Machine-learning estimates for known or invented materials (not simulated directly)

a GaN channel with a Nd0.5Nb0.5O1.45N0.36 dielectric was studied in ML-r²SCAN with hybrid band edges (remark: a learned potential made the glass; this method failed a lab check; 4f levels left out), where its electron barrier from GaN into Nd0.5Nb0.5O1.45N0.36 equals 0.9 eV.
The (01-12) surface plane of CaZr4(SbO4)6 in R-3, #148 (from the bulk band edges) was studied in ML-DFT-r2SCAN, where its valence band maximum below the vacuum level equals 7.6 eV.
Sn2SiO6 in C2/c, #15 was studied in ML-DFT-r2SCAN (remark: without LO-TO splitting), where its highest Γ-point phonon frequency equals 1046 1/cm.
amorphous Ta60Al24K11Mg5 oxide was studied in ML-r²SCAN with HSE06's shift (remark: a learned potential made the glass; this method failed a lab check), where its estimated Tauc bandgap Eg equals 4.8 eV.
Within ML-r²SCAN with HSE06 band edges, a RhIn contact to Ga2AsSb(001) (remark: this method failed a lab check) is found to have an n-SBH of 0.2 eV.
CaAs in Fm-3m, #225 was studied in ML-r²SCAN+rVV10, where its estimated VBM–CBM gap equals 0.0 eV.
Within ML-r²SCAN and HSE06, LiOsI6 in R-3 is found to have an ε∞ of 9.
Within ML-r²SCAN+rVV10, a Rb2Se(111)/hexagonal CuAlO2(11-20) junction (remark: this method failed a lab check) is found to have an interfacial work of separation of 0.5 J m-2.